Estimated by a model fitted to DFT

{"formula": "P-3m1 TiTe2(0001) on P63/mmc Mg(0001)", "xc": "ML-predicted r²SCAN+rVV10", "work of separation (WoS) [J m-2]": 0.7}
{"formula": "NaCl-type TbAs(100)/orthorhombic SrSnO3(010)", "xc": "ML-predicted r²SCAN+rVV10", "remark": "this method failed a lab check: work of separation", "work of separation (WoS) [J m-2]": 2.4}
{"formula": "tetragonal VNi3(001)/orthorhombic PtSi(100)", "xc": "ML-predicted r²SCAN+rVV10", "work of separation (WoS) [J m-2]": 4.3}
{"formula": "tetragonal Mo5Ge3(110)/orthorhombic Cu2SnTe3(010)", "xc": "ML-predicted r²SCAN+rVV10", "work of separation (WoS) [J m-2]": 2}